Surrogate-model predictions

At the estimated r2SCAN+rVV10 level, the orthorhombic Ti6Ge5(011)/cubic Pd(100) interface shows a separation work of 4.46 J m-2.

At the estimated r2SCAN+rVV10 level, the MnP-type NiGe(210)/La(111) interface (remark: this method has passed no lab check, and failed one on pairs that react) shows an ideal work of separation (W_sep) of 2.95 J m-2.

According to estimated r2SCAN+rVV10, R-3c Fe2O3(10-11) on P63mc ZnO(10-10) has a separation work of 1.43 J m-2.

At the estimated r2SCAN+rVV10 level, the hexagonal TaSi2(10-11)/tetragonal BaS3(100) interface (remark: this method failed a lab check: work of separation) shows a separation work of 1.74 J m-2.

At the estimated r2SCAN+rVV10 level, P63/m Nb3Se4(10-10) on F-43m LiZnN(110) (remark: this method failed a lab check: work of separation) shows a separation work of 1.89 J m-2.

According to estimated r2SCAN+rVV10, the orthorhombic TiB(101)/cubic KCl(100) interface (remark: this method failed a lab check: work of separation) has a separation work of 0.6 J m-2.

At the estimated r2SCAN+rVV10 level, Pm-3m NdCd(110) on R-3c LaAlO3(10-14) (remark: this method failed a lab check: work of separation) shows a separation work of 1.78 J m-2.

At the estimated r2SCAN+rVV10 level, the cubic PdGa(100)/tetragonal Mn3Ga(001) interface shows a separation work of 2.81 J m-2.

According to estimated r2SCAN+rVV10, the cubic VRh3(100)/cubic Co2FeSi(110) interface has a separation work of 5.04 J m-2.

At the estimated r2SCAN+rVV10 level, the cubic NiAl(110)/cubic Ni(111) interface shows a separation work of 4.08 J m-2.

At the estimated r2SCAN+rVV10 level, the cubic Ca(111)/TaN(10-10) [P-6m2] interface shows a separation work of 2.19 J m-2.

According to estimated r2SCAN+rVV10, Fm-3m Co2FeSi(110) on P63mc ZnO(11-20) (remark: this method failed a lab check: work of separation) has a separation work of 2.23 J m-2.

At the estimated r2SCAN+rVV10 level, I41/amd WB(001) on Fm-3m YSb(100) shows a separation work of 2.06 J m-2.

According to estimated r2SCAN+rVV10, the hexagonal Lu(0001)/monoclinic CuAl(001) interface has a separation work of 3.35 J m-2.

According to estimated r2SCAN+rVV10, the Si-ended A15-type V3Si(111)/Li(110) interface (remark: this method has passed no lab check, and failed one on pairs that react) has an ideal work of separation (W_sep) of 2.1 J m-2.

According to estimated r2SCAN+rVV10, C2/m Nb2Se(100) on P63/mmc MoTe2(0001) (remark: this method failed a lab check: work of separation) has a separation work of 0.81 J m-2.